Predictions of a model fitted to DFT for known or invented materials

We ran ML-r2SCAN on a neutral vacant magnesium site (Va_Mg) in hexagonal Mg₂Ti₃O₈ (P6₃mc) (Mg-rich) and found that its ΔEf is 9.1 eV.